Ni(100) on BiF3(100) by ML-r2SCAN+rVV10 with HSE06 band edges (remark: this method failed a lab check) => electron barrier 1.9 eV